Machine-learned estimates follow: all values approximate what the named method would give, and none is a calculation or measurement. Some random noise has been added.

The film-substrate work of separation (including relaxation, with the impurity remaining on the surface where it is more stable) obtained with ML-estimated r2SCAN for a layer of Ni(001) on a substrate of TaN(001) (rock salt structure) with B at 0.50 monolayer coverage sandwiched between them (remark: not checked against measurements) is 3.6 J/m2.
Entry for β-Si3N4 with In substituting for Si sitting right next to Be substituting for Si (remark: all defects neutral): ML-estimated HSE06 defect-defect binding energy = 0.7 eV.
ML-estimated HSE06 puts the binding energy (drop in energy from two distant neutral defects to one neutral pair) for a complex of an interstitial Ag atom and one Se atom in place of a host Ge atom at nearest-neighbour separation in Ge (Fd-3m) at 0.94 eV.
For a system consisting of monolayer WSe2 containing the Mn_W substitutional defect and an adsorbed Mo atom as nearest neighbours, the ML-estimated HSE06 binding energy (neutral pair relative to its separate neutral parts, positive if bound) is about 3.2 eV.
In the case of polar orthorhombic hafnia-type ZrO2(110) covered first with 0.91 ML of H and then with Pd(111) (remark: not checked against measurements), the film-substrate work of separation (including relaxation, with the impurity remaining on the surface where it is more stable) from ML-estimated r2SCAN is about 0.89 J/m².
Within the ML-estimated r2SCAN approximation, the impurity-modified work of separation for a film of W(110) on molybdenum disilicide-type WSi2(110) with Zr at 0.60 monolayer coverage at the interface (remark: not checked against measurements) takes the value about 3.30 J/m².
For the pair binding energy (neutral charge states, negative if unbound) for the first-neighbour pair formed by Mg on the Ga sublattice and substitutional Y on the Ga site in β-Ga2O3, the ML-estimated HSE06 value is about 0.78 eV.
